At the ML-r2SCAN+rVV10 level, Hf-terminated SrHfO3(101) with a V(110) overlayer (remark: this method failed a lab check) shows a work of separation (WoS) of 2.10 J/m^2.